Calculated results with some random noise added

Task: estimate the approximate HSE06 result for bismuth on the silicon site paired with an extra, interstitial hydrogen atom in silicon.
Answer: binding energy for all-neutral constituents 1.35 eV

Task: estimate the approximate HSE06 result for W at a site normally held by Hf paired with one Mg atom in place of a host Hf atom at nearest-neighbour distance in Hf0.5Zr0.5O2 in hafnia's polar orthorhombic form, with Hf and Zr in alternate (001) planes (remark: some electrons of Mg_Hf–W_Hf(-6) may be the host's own; Mg_Hf–W_Hf(-6) may not be converged; some electrons of W_Hf(-4) may be the host's own).
Answer: binding energy of the -6 complex -0.56 eV

Task: estimate the approximate HSE06 result for the Al_Si-C_N complex in β-Si3N4.
Answer: 0/-1 thermodynamic level (from VBM) 1.76 eV

Q: What does approximate HSE06 give for one Se atom in place of a host P atom next to O substituting for P in cubic InP [F-43m] (remark: the host may rearrange around O_P–Se_P(0))?
A: The energy gain upon O_P(0) + Se_P(+1) + e⁻ → O_P–Se_P(0) is 0.84 eV.

Task: estimate the approximate HSE06 result for Na migration by the interstitial mechanism in HfO2 [P21/c] (monoclinic, charge +1).
Answer: migration barrier (within the (-1 0 2) plane) 2.42 eV

Task: estimate the approximate HSE06 result for a single Zn atom replacing Ga directly beside the Ga monovacancy in monoclinic Ga2O3 (remark: Zn_Ga–v_Ga(-4) may not be converged; Zn_Ga–v_Ga can rearrange into a lower defect; v_Ga can rearrange into a lower defect).
Answer: binding energy for Zn_Ga(-1) + v_Ga(-3) → Zn_Ga–v_Ga(-4) -0.69 eV

Q: What does approximate r2SCAN give for P_N bound to a nearest-neighbour N vacancy, q = +1 in GaN (wurtzite)?
A: The migration barrier (in all three dimensions) is 4.06 eV.

Task: estimate the approximate r2SCAN result for As on the Si site paired with a Si vacancy with charge 0 in SiC [F-43m] (3C, unpaired electrons: 1).
Answer: diffusion barrier (in all three dimensions) 4.58 eV

Task: estimate the approximate r2SCAN result for Hf_Al with a neighbouring V_Al, q = -2 in Al2O3 (θ-phase).
Answer: hopping barrier for long-range diffusion (along [0 1 0]) 2.55 eV

Q: What does approximate HSE06 give for a single C atom replacing N adjacent to the Be_B substitutional defect in BN [F-43m]?
A: The neutral-state association energy is 2.24 eV.

Task: estimate the approximate r2SCAN result for the +2 state of the interstitial C atom in GaP [F-43m] (zinc-blende).
Answer: kinetic barrier to long-range diffusion (in all three dimensions) 1.42 eV

Q: What does approximate r2SCAN give for the Zn interstitial in charge state 0 in wurtzite BeO?
A: The migration energy (within the (0 0 1) plane) is 1.49 eV.